{"formula": "Pmc21 AlInN2(110) [wurtzite (10-10)] on P4mm BaTiO3(100)", "xc": "ML-r²SCAN+rVV10", "potential step due to the interface dipole [eV]": -0.46}